A fitted model's guesses for materials that may not exist (not simulated directly)

* Si/Si1−xGex (x = 0.25) interface (substrate: In0.25Al0.75As(001)): ML-HSE06 with spin–orbit coupling (remark: this method failed a lab check) valence band lineup (first layer measured from the second layer) -0.11 eV